trigonal HfS$_{2}$(0001)/orthorhombic CaSnO$_{3}$(100) heterojunction, coincidence cell 2 by ML-r2SCAN+rVV10 with HSE06 band edges -> hole barrier from HfS$_{2}$ into CaSnO$_{3}$ 1.18 eV
GaMgF$_{5}$ in C222$_{1}$, #20, sulfur on the fluorine site by ML-r2SCAN with HSE06 band edges (remark: further charges may be stable) -> (0/−) defect level above the top of the valence band 5.30 eV
wolframite-type InNbO$_{4}$(010) deposited on tetragonal BaTe$_{3}$(001) by ML-r2SCAN+rVV10 (remark: this method failed a lab check) -> separation work 0.47 J/m2
C$_{16}$F$_{13}$ClY$_{2}$O$_{2}$ in P$\bar{1}$, #2 by ML-r2SCAN+rVV10 -> electron effective mass m* 5.0 m_0
PbLi$_{2}$SiSe$_{4}$ in Fd$\bar{3}$, #203 by ML-DFT (r2SCAN) -> electron effective mass m* 0.61 m_0
RbSbH$_{2}$Cl$_{8}$ in P$\bar{1}$, #2, calcium on the rubidium site by ML-hybrid DFT (HSE06) (remark: further charges may be stable) -> (+/0) defect level above the top of the valence band 2.50 eV
BiCuBa$_{2}$ in Fm$\bar{3}$m, #225 by ML-r2SCAN+rVV10 -> estimated electronic band gap 0.38 eV
hexagonal Ti$_{2}$GaC(0001) deposited on hexagonal Pt$_{2}$Ge(10$\bar{1}$0) by ML-r2SCAN+rVV10 (remark: this method failed a lab check) -> separation work 5.12 J/m2
SiO$_{2}$-Al$_{2}$O$_{3}$-Sc$_{2}$O$_{3}$ glass (molar ratio 64.9:25:10.1) by ML-DFT (r2SCAN) (remark: a learned potential made the glass) -> estimated band gap including tail states 4.31 eV
SrNb2V2O11 in Cm by ML-r2SCAN and HSE06 -> high-frequency relative permittivity 4.21
Na2(H3PO4)(SO4) in Pc by ML-DFT (r2SCAN) -> electron effective mass m* 0.56 m_0
Ag$_{3}$Y$_{2}$Sc$_{3}$ in Immm, #71 by ML-DFT (r2SCAN) -> shear modulus of elasticity 30.0 GPa